Machine-learning estimates, not calculations

Pm-3m Sc3InN(100) on Fm-3m TiC(100) by ML-r²SCAN+rVV10 => work of separation 3.79 J/m²
Rh(100) [Fm-3m] on top of Zr3Ge(100) [P4_2/n] by ML-r²SCAN+rVV10 => work of separation 5.18 J/m²
C(100) [Fd-3m] on top of CuGaS2(110) [I-42d] by ML-r²SCAN+rVV10 => work of separation 3.21 J/m²
F-43m AlP(110) on Fm-3m RbF(100) by ML-r²SCAN+rVV10 => work of separation 0.27 J/m²
Sc3InN(110) [Pm-3m] on top of HfSiO4(101) [I4_1/amd] by ML-r²SCAN+rVV10 (remark: this method failed a lab check: work of separation) => work of separation 2.39 J/m²
Li(110) [Im-3m] on top of Pt2B(0001) [P6_3/mmc] by ML-r²SCAN+rVV10 => work of separation 2.85 J/m²
Pd(001) on Ni2Si(100) (Co2Si structure) by ML-r²SCAN+rVV10 (remark: this method has passed no lab check, and failed one on pairs that react) => work of separation 3.82 J/m²
Ni3Si(100) [Pm-3m] on top of NiB(110) [Cmcm] by ML-r²SCAN+rVV10 => work of separation 4.28 J/m²
Y3Ge4(001) [Cmcm] on top of Ga(001) [Cmce] by ML-r²SCAN+rVV10 => work of separation 1.64 J/m²
Hf5Si3(0001) [P6_3/mcm] on top of CuAu(110) [P4/mmm] by ML-r²SCAN+rVV10 => work of separation 3.75 J/m²
Li2Se(110) [Fm-3m] on top of RbTbSe2(10-14) [R-3m] by ML-r²SCAN+rVV10 => work of separation 0.51 J/m²
C2/m TaTe2(20-1) on Im-3m Mo(110) by ML-r²SCAN+rVV10 => work of separation 1.89 J/m²